Machine-learning estimates for possibly hypothetical materials (not calculations).

## BaFeF<sub>5</sub> (space group C2/c, #15)
ML-r2SCAN+U and HSE06 results
electronic permittivity: 2.3

## film of tetragonal BaNb<sub>7</sub>O<sub>9</sub>(001) on cubic RuS<sub>2</sub>(100)
ML-r2SCAN+rVV10 results
remark: this method failed a lab check
work of separation: 1.2 J/m²

## monolayer PdS2 on Zn(10-10)
ML-r2SCAN+rVV10 results
unrelaxed work of separation: 0.4 J/m²

## AsSnSe (space group Pca21), N on Se's site
ML-r2SCAN with HSE06 band edges results
remark: further charges may be stable
transition level above valence band (+1/0): 0.3 eV